Approximate values from a learned model for materials that may not exist

Calculations on SrIn2Sb2O7 (space group R32) (at 300 K) with ML-r²SCAN yield an isotopically pure lattice thermal conductivity of 2.27 W/(m K).
With ML-r²SCAN, we obtain for La3Al9Cu2GeO23 (space group Cmcm) a mean lattice thermal conductivity with one isotope of each element at 300 K by the Boltzmann equation in r2SCAN of 4.7 W/(m K).
Calculations on BaTeS3 (space group Pnma) (at 300 K) with ML-r2SCAN+rVV10 yield an isotopically pure lattice thermal conductivity of 0.79 W/(m K).
Calculations on CaHfNi2Sb2 (space group I-42d) (temperature: 300) with ML-r²SCAN yield a mean lattice thermal conductivity with one isotope of each element at 300 K by the Boltzmann equation in r2SCAN of 5.3 W/(m K).
Calculations on Hg3Ta4O12 (space group R3m) (temperature: 300) with ML-r²SCAN yield a mean lattice thermal conductivity with one isotope of each element at 300 K by the Boltzmann equation in r2SCAN of 1.45 W/(m K).
With ML-r2SCAN+rVV10, we obtain for LiCd2InS4 (space group Cm) a mean lattice thermal conductivity with one isotope of each element at 300 K by the Boltzmann equation in r2SCAN of 4.6 W/(m K).
With ML-r2SCAN+rVV10, we obtain for TaGaAg4SnO8 (space group Cmc21) a mean lattice thermal conductivity with one isotope of each element at 300 K by the Boltzmann equation in r2SCAN of 1.26 W/(m K).
With ML-r2SCAN+U, we obtain for ZnZrTeO6 (space group P-31c) (temp. 300 K) an isotopically pure lattice thermal conductivity of 2.67 W/(m K).